Estimates only: a machine-learned model predicted what each named method would give, and no value below is a calculation or measurement. Some random noise has been added.

Surrogate HSE06 binding energy (drop in energy from two distant neutral defects to one neutral pair) for SiGe, ordered as zinc blende (the real alloy is random) with a single B atom replacing Si sitting right next to the B-on-Ge substitution: -0.5 eV.
Checked the surrogate HSE06 neutral-pair binding energy (positive when the pair is more stable than its separate neutral parts) for Cu at an interstitial site and substitutional vanadium on the Ge site on neighbouring sites in germanium and got 1.7 eV.
The value we adopt for the surrogate HSE06 total complex binding energy (summed formation energies of the neutral constituents minus that of the neutral cluster) of the GaAlV complex in Si (Fd-3m) is about 2.67 eV.
In this work, the neutral-pair binding energy (positive when the pair is more stable than its separate neutral parts) for SiGe, ordered as zinc blende (the real alloy is random) containing vanadium at an interstitial site and C at an interstitial site as nearest neighbours at the surrogate HSE06 level is about 2.3 eV.
Here the pairwise binding energy for the 1NN complex of an interstitial Ta atom with interstitial Pt in Si (remark: all defects neutral) is given by surrogate HSE06 as 1.0 eV.
As for the first-neighbour pair formed by Nb on a host lattice site and N at an interstitial site in Si, the pair binding energy (neutral charge states, negative if unbound) with surrogate HSE06 comes out at about 2.57 eV.
The pair binding energy (neutral charge states, negative if unbound) for substitutional Cr on the Ge site and Zn substituting for Ge on neighbouring sites in Ge (Fd-3m), according to surrogate HSE06, is 0.2 eV.
The predicted pair binding energy (energy of the isolated neutral defects minus that of the neutral pair) for Se occupying one Ge site in the first coordination shell of a single B atom replacing Si in SiGe, ordered as zinc blende (the real alloy is random), using surrogate HSE06, is 1.35 eV.
Surrogate HSE06 | a single Nb interstitial bound to a dopant-vacancy complex of composition Te4V in germanium | capture energy (drop in energy on adding one neutral interstitial to the neutral cluster) | 1.2 eV
We report the surrogate HSE06 attachment energy (one extra neutral interstitial joining a neutral cluster, positive if bound) for interstitial Ru bound to the Sb4V complex in germanium as 2.01 eV.
What does surrogate HSE06 give for the pair binding energy of interstitial Li as a nearest neighbour of the H-on-Si substitution in Si (Fd-3m) (remark: all defects neutral)? 1.53 eV.
Method: surrogate HSE06; property: interstitial trapping energy (energy before capture minus energy after, neutral charge states throughout); structure: the Co_i defect bound to the vacancy-centred NV cluster in Si; value: about 3.8 eV.
When Br on a host lattice site adjacent to a single Co interstitial in Ge (Fd-3m) is treated with surrogate HSE06, the pair binding strength (energy by which the neutral pair lies below its separate neutral constituents) is about 1.6 eV.
Surrogate HSE06 interstitial binding energy (relative to the existing neutral cluster and a distant neutral interstitial, positive if bound) for an extra Cl atom between lattice sites bound to a monovacancy with four S substituted in its first shell in Si (Fd-3m): 2.20 eV.
